## Pd(111) on TiO2(110) (brookite structure)
ML-r2SCAN+rVV10 with HSE06 band edges results
electron barrier: 0.7 eV

## Ti5Ge3–BeTe(110) interface
ML-r²SCAN results
interface energy: 0.9 J/m²

## SrTa3VCN4 (P1)
ML-r2SCAN+rVV10 results
predicted band gap: 0.0 eV

## Ge4InBiSb2 (I4/mmm)
ML-HSE results
predicted band gap: 0.0 eV

## Ba2PrAg3As4 (barium praseodymium silver arsenide) (P-4m2)
ML-r²SCAN results
plasma frequency: 3.7 eV

## CsHf2Sc2Cu3S9 (Cm)
ML-r²SCAN results
bulk modulus: 55 GPa

## CsHP2O6 (P-1)
ML-HSE results
predicted band gap: 7.3 eV

## Cmcm ZrSi(111) on Cc Ga2S3(010)
ML-r2SCAN+rVV10 with HSE06 band edges results
remark: this method failed a lab check
electron barrier: 1.3 eV

## TiAgAs4 (titanium silver arsenide) (P2_1/c)
ML-r²SCAN results
shear modulus: 43 GPa

## B2SbP (P-4m2), (001) surface, from the bulk band edges
ML-HSE results
ionization energy: 5.0 eV

## Tl2PbNpCl8 (thallium lead neptunium chloride) (P-1)
ML-r2SCAN+rVV10 results
formation energy: -1.7 eV per atom

## Hf10H13AgO2S2 (P-1)
ML-HSE results
predicted band gap: 0.0 eV

## TiO2(110) (rutile structure)–Sb(0001) interface
ML-r2SCAN+rVV10 with HSE06 band edges results
electron barrier: 0.6 eV

## CeP (cerium phosphide) (Fm-3m), (111)-oriented surface
ML-r2SCAN+rVV10 results
work function: 3.0 eV

## Mg-Pt compound MgPt8 (I4/mmm)
ML-r²SCAN results
shear modulus: 86 GPa

## Zr-Ti-Os compound Zr3TiOs3 (R-3), (14-50)-oriented surface
ML-r²SCAN results
work function: 4.2 eV